# Predictions of a model fitted to DFT for possibly hypothetical materials (not calculations)

Calculations on a-Ge19Si16Te65 with ML-r²SCAN+D3 (remark: a learned potential made the glass) yield a predicted gap without tail states of 1.1 eV.
Calculations on LiNaNH (Pnma, orthorhombic) with ML-DFT (r2SCAN) yield a bulk modulus of 35 GPa.
With ML-DFT (r2SCAN), we obtain for ThNb2Al (Fm-3m) a predicted band gap of 0.0 eV.
Calculations on InNiGe (C2/m, monoclinic) with ML-DFT (r2SCAN) yield a mean linear thermal expansion at 300 K of 15 ppm/K.
With ML-DFT (r2SCAN), we obtain for PtAuF6 (P-1) a bulk modulus of 35 GPa.
With ML-DFT (r2SCAN), we obtain for AuNb3 (P4/nmm, tetragonal) a bulk modulus of 180 GPa.
Calculations on the Br_Se defect in Rb3GePSe7 (P-1, triclinic) with ML-hybrid DFT (HSE06) (remark: further charges may be stable) yield a transition level above valence band (+1/0) of 1.2 eV.
Calculations on La6P2TeS3 (P-1, triclinic) with ML-r²SCAN+rVV10 yield a bulk modulus of 76 GPa.
Calculations on CuP3O8 (C2/m) (at 300 K) with ML-DFT (r2SCAN) yield an isotopically pure lattice thermal conductivity of 1.8 W/(m K).
Calculations on a (100) slab of UCs2OBr5 (I4mm, tetragonal) with ML-RPBE yield an adsorption energy of S by RPBE of 0.8 eV.
With ML-r²SCAN+rVV10 with HSE06 band edges, we obtain for tetragonal Ba2CaWO6 (110) on top of cubic ZnS (100) a valence offset (film less substrate) of -1.3 eV.
Calculations on a dilute solid solution of vanadium in bismuth (Bi) (R-3m, rhombohedral) with ML-r²SCAN+rVV10 yield a heat of solution from its element of 1.7 eV.
With ML-r²SCAN with hybrid band edges, we obtain for amorphous Nb0.7Ge0.3O2.35 on GaN (remark: a learned potential made the glass; this method failed a lab check) an electron barrier of 1.0 eV.
With ML-r²SCAN+rVV10, we obtain for ZrGa2Cr (I-4m2, tetragonal) an energy of formation of -0.4 eV/atom.
With an ML model of a dielectric-dependent hybrid with spin–orbit coupling, we obtain for the junction between SrZrxTi1−xO3 (x = 0.5) and BaSnxTi1−xO3 (x = 0.25) grown on KTa0.25Nb0.75O3(001) (remark: this method failed a lab check) an electron barrier from the first layer into the second of -0.9 eV.
With ML-r²SCAN+rVV10 with HSE06 band edges, we obtain for TiO2 (101) [I4_1/amd] on top of hexagonal NbTe2 (0001) a valence offset (film less substrate) of -2.8 eV.
Calculations on NiMg3SbTe2 (R3m, rhombohedral) with ML-hybrid DFT (HSE06) yield a predicted band gap of 0.0 eV.
With ML-r²SCAN+rVV10, we obtain for hexagonal Hf (0001) with a cubic ScPt (111) overlayer (remark: this method failed a lab check) a work of separation of 3.7 J/m².
With ML-r²SCAN with HSE06 band edges, we obtain for CoSi2 on 3C-SiC(110) (remark: this method failed a lab check) an electron barrier of 0.5 eV.
With ML-hybrid DFT (HSE06), we obtain for GaScO3 (P6_3/mmc, hexagonal) a predicted band gap of 4.7 eV.
Calculations on ZnTe3PdRh (P2_1/c, monoclinic) with ML-DFT (r2SCAN) yield an energy of formation of -0.4 eV/atom.
Calculations on the junction between AlxGa1−xP (x = 0.6875) and GaAs1−xPx (x = 0.4375) grown on GaP(001) with ML-HSE06 with spin–orbit coupling (remark: this method failed a lab check) yield an electron barrier from the first layer into the second of 0.4 eV.
With ML-DFT (r2SCAN), we obtain for BiTi2Hf (Cmmm, orthorhombic) a phonon-limited resistivity at 300 K of 61 μΩ cm.
With ML-hybrid DFT (HSE06), we obtain for Co4CuO8 (C2, monoclinic) an electronic permittivity of 7.7.
With ML-HSE06 with spin–orbit coupling, we obtain for the junction between AlAs1−xSbx (x = 0.625) and Al0.4375Ga0.5625As0.0625Sb0.9375 grown on InAs(001) (remark: this method failed a lab check) a hole barrier from the first layer into the second of -0.4 eV.
With ML-r²SCAN+rVV10 with HSE06 band edges, we obtain for a bcc W (111) contact to monoclinic LaNbO4 (22-1) (remark: this method failed a lab check) an electron barrier of 1.2 eV.
With ML-hybrid DFT (HSE06), we obtain for Mg3Hg3PAu3Se4O6 (P1) an electronic permittivity of 6.1.
With ML-r²SCAN+rVV10 with HSE06 band edges, we obtain for a β-Mo2N (001) contact to mullite-type Bi2Al4O9 (010) (remark: this method failed a lab check) an electron barrier of 1.0 eV.
With ML-r²SCAN+rVV10 with HSE06 band edges, we obtain for 1L-SnSe/Ir (100) (remark: this method failed a lab check) an electron barrier of 0.6 eV.
With ML-HSE06, on the structure from r²SCAN, we obtain for U3MgNa4GeN10 (P2_1, monoclinic) an electronic permittivity in HSE06 of 5.9.
Calculations on the Li_Ca defect in SnPtCa2O6 (P2_1/c, monoclinic) (in the growth that favours it most) with ML-r²SCAN with HSE06 band edges (remark: further charges may be stable) yield a formation energy with Fermi level in mid gap of 0.9 eV.
Calculations on the V_Ge defect in GaBi7Ge8Te20 (P3m1, trigonal) with ML-r²SCAN+rVV10 with HSE06 band edges (remark: further charges may be stable) yield a transition level above valence band (0/-1) of 0.0 eV.